Rough figures, taken from calculations and perturbed at random

3C-SiC, N_C-O_C pair / approximate HSE06 / +2/+1 level, VBM-referenced 2.18 eV
w-AlN, Hf_Al-Hf_Al complex / approximate HSE06 / +2/+1 level relative to the VBM 3.53 eV
θ-Al2O3, nearest-neighbour configuration of the Al monovacancy and the V_O defect / approximate HSE06 / transition level above valence band (-1/-2) 5.31 eV
monoclinic HfO2, W on Hf's site next to interstitial H / approximate HSE06 / 0/-1 thermodynamic level (from VBM) 4.82 eV
hexagonal La2O3, oxygen vacancy beside an aluminum atom occupying a lanthanum site / approximate HSE06 / ε(0/-1) − E_V 4.55 eV
wurtzite GaN (space group P63mc), single Cd atom replacing Ga as a nearest neighbour of one C atom in place of a host N atom / approximate HSE06 / position of the +2/-1 level above the VBM 1.18 eV
cubic GaAs, interstitial H atom directly beside the Ga-on-As substitution / approximate HSE06 / transition level above valence band (+1/0) -0.15 eV
diamond cubic Si (space group Fd-3m), extra, interstitial nickel atom beside tin substituting for silicon / approximate HSE06 (remark: Sn_Si–Ni_i(0) is lower with its parts further apart) / location of ε(+1/0) above the valence band edge -0.04 eV
β-Ga2O3 (space group C2/m), Be_Ga-Be_Ga complex / approximate HSE06 / location of ε(-1/-2) above the valence band edge 0.89 eV
Si2N2O (space group Cmc21), substitutional C on the N sublattice next to the O vacancy / approximate HSE06 / 0/-1 level, VBM-referenced 2.48 eV
α-quartz SiO2, B_Si substitution next to an extra, interstitial H atom / approximate HSE06 (remark: B_Si–H_i(-2) is lower with its parts further apart; the host may rearrange around B_Si–H_i(-2)) / 0/-2 ionization level above the VBM 6.18 eV
h-BN, O on N's site / approximate HSE06 / +1/0 charge-state transition energy above the VBM 4.88 eV
zinc-blende SiGe, first-neighbour pair formed by B at a site normally held by Ge and a vacant Si site, an ordered alloy / approximate HSE06 / location of ε(+1/0) above the valence band edge 0.61 eV
rutile GeO2 (space group P42/mnm), nearest-neighbour configuration of the H_i defect and the N_O substitutional defect / approximate HSE06 (remark: N_O–H_i(+4) may not be converged) / thermodynamic charge transition level (+4/+1) from the valence band -0.04 eV
HfZrO4 (space group Pc), La-on-Hf substitution directly beside the C_O substitutional defect, an ordered alloy / approximate HSE06 / location of ε(+1/-1) above the valence band edge 3.27 eV
zircon (ZrSiO4), N at a site normally held by O adjacent to one Al atom in place of a host Si atom / approximate HSE06 (remark: the host may rearrange around Al_Si–N_O(+2)) / +3/+2 thermodynamic level (from VBM) 1.8 eV
zinc-blende BAs, vacancy on the B sublattice and Si substituting for B on neighbouring sites / approximate HSE06 / E(-1/-2) − E_VBM 1.27 eV
wurtzite BeO (space group P63mc), substitutional lithium on the beryllium sublattice / approximate HSE06 / 0/-1 level, VBM-referenced 1.23 eV